compound, space group, functional, surface energy σ [J m-2]
Li2Ca2GdYF12(10-10) surface, "P3, no. 143", ML-r²SCAN, 0.72
Mn3La2N4(001) surface, "C2/m, no. 12", ML-r²SCAN, 1.14